- SrCoPd2P (P4/mmm): ML-r2SCAN meta-GGA reflectance (650 nm) 49.6 %
- Al2BaSe4 (I-4, tetragonal): ML-r2SCAN+rVV10 hole mass (along c) 1.86 m_e
- GaNiCaSr (R3m, rhombohedral): ML-r2SCAN meta-GGA states at Fermi level 0.89 per eV per atom
- Mo3N2 (Cmmm, orthorhombic): ML-r2SCAN meta-GGA permittivity at 633 nm (ε2) 25.2
- Ni2Zn5La4Ca12Se15 (F-43m, cubic): ML-r2SCAN meta-GGA longitudinal sound speed 4.55 km/s
- SiPN3 (P2_1, monoclinic): ML-r2SCAN meta-GGA largest longitudinal e 0.47 C/m²
- CdZn2Cs3F9 (P-3m1, trigonal): ML-r2SCAN + spin-orbit coupling valence spin splitting coefficient α 0.0000 eV Å
- Fe4GaGe (P2/m): ML-r2SCAN meta-GGA size of the spin polarisation at Fermi level 25.1 %
- Zn4Ni2Y3 (C2/m, monoclinic): ML-r2SCAN meta-GGA interband ε2 (1.25 eV) 26.3
- Hf6P2Se (Ibam, orthorhombic): ML-r2SCAN meta-GGA resistivity times mean free path along best axis 21.3 ×10⁻¹⁶ Ω m²
- Pd3In (P63/mmc): ML-r2SCAN meta-GGA elastic constant (C11) 224 GPa
- Ag4Sr4Ba4Te3As9 (P2/m, monoclinic): ML-r2SCAN+rVV10 resistivity times mean free path along best axis 32.6 ×10⁻¹⁶ Ω m²
- Ga7Sb13Te21As8 (P-6m2): ML-r2SCAN+rVV10 and r2SCAN largest shear d 14.5 pC/N
- NbVCAs (P63mc): ML-r2SCAN meta-GGA volume 13.1 Å³/atom
- TiGeO4 (Cm, monoclinic): ML-r2SCAN meta-GGA elastic constant (C12) 97 GPa
- cubic HfW2 (110)/orthorhombic Ag2SO4 (011) stack: ML-r2SCAN+rVV10 with HSE06 band edges (remark: this method failed a lab check) hole barrier 2.54 eV
- Sc (0001)/B-terminated ScB2 (0001): ML-r2SCAN+rVV10 spacing 1.68 Å
- SnTe2 (I-42d, tetragonal): ML-r2SCAN+rVV10 isochoric specific heat at 298 K 0.194 J/(g K)
- Sc2MnS4 (Fd-3m, cubic): ML-r2SCAN meta-GGA highest phonon frequency 384 cm-1
- LaSbS4 (R-3m, rhombohedral): ML-r2SCAN+rVV10 and r2SCAN hole polaron binding 51 meV
- Mo2AlTa2Sc (P-3m1, trigonal): ML-r2SCAN meta-GGA permittivity at 633 nm (ε1) 1.7
- Pb3AgZn5 (P6_3/mcm, hexagonal): ML-r2SCAN meta-GGA resistivity times mean free path along worst axis 16.8 ×10⁻¹⁶ Ω m²
- Lu6Eu3La4Sr2S20 (P4/mmm, tetragonal): ML-r2SCAN+rVV10 volume 25.3 Å³/atom
- Sr3Cs3Sb3S (P4_2/mcm, tetragonal): ML-r2SCAN+rVV10 electron mass (along c) 1.56 m_e